Output of a DFT surrogate for possibly hypothetical materials (not calculations):

We ran ML-r2SCAN+rVV10 and r2SCAN on ordered ZrGeTe3Se0.4S0.6 (Cmc21, No. 36) and found that its elastic constant (C66) is 19.6 GPa.

We ran ML-r2SCAN+U on BiCoIrO6 (P42nm, No. 102) and found that its elastic constant (C66) is 166.5 GPa.

When C18H26K2N2O4S4 (P-1, No. 2) is calculated with ML-r2SCAN+rVV10, the elastic constant (C66) is 8.2 GPa.

When Nb2PSi (P21/m, No. 11) is calculated with ML-DFT-r2SCAN, the elastic constant (C66) is 117.7 GPa.

We ran ML-DFT-r2SCAN on Fe9Ni4Pt2 (P-1, No. 2) and found that its elastic constant (C66) is 104.4 GPa.

We ran ML-DFT-r2SCAN on Ca2Cu3Ga4Pd (P-4m2, No. 115) and found that its elastic constant (C66) is 26.6 GPa.

When CaMg6O8Zn (P4/mmm, No. 123) is calculated with ML-DFT-r2SCAN, the elastic constant (C66) is 131.1 GPa.

When AcMnO4 (I41md, No. 109) is calculated with ML-r2SCAN+U, the elastic constant (C66) is 14.1 GPa.

When Se3Sn2Tl2 (C2/c, No. 15) is calculated with ML-r2SCAN+rVV10, the elastic constant (C66) is 13.3 GPa.

We ran ML-DFT-r2SCAN on AgPd2Ta (P4/mmm, No. 123) and found that its elastic constant (C66) is 38.2 GPa.

When Ru2PtGa3 (Cmmm) is calculated with ML-DFT-r2SCAN, the elastic constant (C66) is 95.0 GPa.

When Y2Cr2C3 (C2/m) is calculated with ML-DFT-r2SCAN, the elastic constant (C66) is 90.3 GPa.

When La2VCu (Amm2) is calculated with ML-DFT-r2SCAN, the elastic constant (C66) is 18.3 GPa.

We ran ML-DFT-r2SCAN on Ni2ZnGa3 (Cmcm) and found that its elastic constant (C66) is 58.7 GPa.

We ran ML-r2SCAN+rVV10 on RhSn4 (P4/nbm, No. 125) and found that its elastic constant (C66) is 44.8 GPa.

When Au2B2La3Si4 (Immm, No. 71) is calculated with ML-DFT-r2SCAN, the elastic constant (C66) is 67.3 GPa.